Na2VCo3O8 (sodium vanadium cobalt oxide) in Cc by ML-r2SCAN+U → F_vib(200 K) 70 meV/atom
Au4Ir in I4/m by ML-r2SCAN meta-GGA → F_vib(200 K) -24 meV/atom
Rb3GaSe3 (rubidium gallium selenide) in P2_1/c by ML-r2SCAN+rVV10 → F_vib(200 K) -22 meV/atom
TiCoGe in Pnma by ML-r2SCAN meta-GGA → F_vib(200 K) 23 meV/atom
HfLa2O5 (hafnium lanthanum oxide) in P2_1/c by ML-r2SCAN meta-GGA → F_vib(200 K) 40 meV/atom
CdInIO6 in P-31c by ML-r2SCAN meta-GGA → F_vib(200 K) 56 meV/atom
SmAl2Co2Bi2ClO10 in P-1 by ML-r2SCAN meta-GGA → F_vib(200 K) 52 meV/atom
Rh-Ir compound RhIr2 in Cmce by ML-r2SCAN meta-GGA → F_vib(200 K) 5 meV/atom
CaFePd2F8 (calcium iron palladium fluoride) in P-1 by ML-r2SCAN+U → F_vib(200 K) 30 meV/atom
Ti2Zn5CuSnMo in P31m by ML-r2SCAN meta-GGA → F_vib(200 K) 6 meV/atom
K3OCl in Pnma by ML-r2SCAN+rVV10 → F_vib(200 K) -5 meV/atom
GeMnO3 in R-3 by ML-r2SCAN+U → F_vib(200 K) 62 meV/atom